Formula & Space group & Case & Method & Remark & Result \\
\hline
B24Fe71Ir5 amorphous alloy & - & - & ML-r2SCAN meta-GGA & a learned potential made the glass & dens. 8.10 g/cm3 \\
Co12Sn2SbPb5 & Cmmm & - & ML-PBEsol with spin–orbit coupling & - & resistivity ρ at 300 K 63 μΩ·cm \\
MgCa3O4 & R3m & - & ML-HSE06 hybrid DFT & - & enthalpy of formation -2.85 eV/atom \\
KMn2Br5 & I4/mcm & (301) slab, from the bulk band edges & ML-r2SCAN+rVV10 & - & ionization potential 6.59 eV \\
SrWON2 & P1 & - & ML-r2SCAN meta-GGA & - & high-frequency dielectric constant ε∞ 8.8 \\
In5Y11O24 & P1 & - & ML-r2SCAN meta-GGA & without LO-TO splitting & top zone-centre optical mode 630 cm^-1 \\
AuZn/GaAs(110) Schottky junction & - & - & ML-r2SCAN meta-GGA & - & interfacial energy γ 0.75 J/m² \\
a-Al0.82W0.18O1.77 & - & - & ML-r2SCAN meta-GGA & a learned potential made the glass & static relative permittivity 9.0 \\
Co4Au5 & I4/mmm & - & ML-r2SCAN meta-GGA & - & plasma frequency ωp 5.41 eV \\
monoclinic Al2O3(100) covered by Ti5Te4(110) & - & - & ML-r2SCAN+rVV10 with HSE06 band edges & this method failed a lab check & Schottky barrier Φn 2.09 eV \\
ordered Ba1.5Sr1.5S4O4 & P1 & - & ML-r2SCAN meta-GGA & - & me* 1.85 m_e \\
Sn9H13N5O5 & P21 & - & ML-r2SCAN+rVV10 & - & effective mass of holes 1.66 m_e \\
Ba10Y4Lu6S15O10 & P-62m & at 300 kelvin & ML-r2SCAN+rVV10 & - & κL (isotopically pure) 2.80 W m⁻¹ K⁻¹ \\
BaRaLi6O6 & R3c & - & ML-r2SCAN meta-GGA & - & estimated Eg 3.16 eV \\
Rh8Ir2Si & C2/m & (51-1) slab & ML-r2SCAN meta-GGA & - & WF 5.16 eV \\
Ta2W4S15 & P4/ncc & - & ML-r2SCAN+rVV10 & without LO-TO splitting & top zone-centre optical mode 502 cm^-1 \\
a-Al0.46P0.43Y0.11O1.93 & - & - & ML-r2SCAN+rVV10 & a learned potential made the glass & dens. 2.95 g/cm3 \\
Zr3In3C & Fd-3m & (110) surface & ML-r2SCAN meta-GGA & - & surface energy per unit area 1.21 J/m² \\
RuAl2(111) covered by ZrS2(0001) & - & - & ML-r2SCAN+rVV10 & this method failed a lab check & ideal work of separation 1.10 J/m² \\
RuV3O6 & R3 & - & ML-r2SCAN+U+rVV10 & - & estimated Eg 0.41 eV \\
B2Ge2O7 & C2/c & B on Ge's site & ML-HSE06 hybrid DFT & further charges may be stable & (+1/0) level relative to the valence band maximum 0.74 eV \\
NdSeF & P4/nmm & - & ML-r2SCAN meta-GGA & - & static relative permittivity 16.3 \\
Sr2NbVO6 & I41/amd & - & ML-r2SCAN meta-GGA & - & me* 0.71 m_e \\
K2ZrSnTe4 & P2/c & - & ML-r2SCAN+rVV10 & - & estimated Eg 0.56 eV \\